Machine-learning estimates, not calculations

Compound & Functional & Remark & Work of separation [J/m²] \\
\hline
monoclinic Ni₃Sn₄ (001) grown on B2 SmRh (100) & ML-predicted r2SCAN+rVV10 & - & 3.25 \\
cubic BaMoO₃ (100) grown on cubic antiperovskite Ca₃PN (100) & ML-predicted r2SCAN+rVV10 & this method failed a lab check: work of separation & 2.51 \\